Estimates from a network trained on simulations for real and hypothetical materials (not simulated directly).

compound & theory & hole barrier from Ca2V2O7 into Ge [eV] \\
\hline
P-1 Ca2V2O7(001) on Fd-3m Ge(110) & ML-r2SCAN+rVV10 with HSE06 band edges & -4.12 \\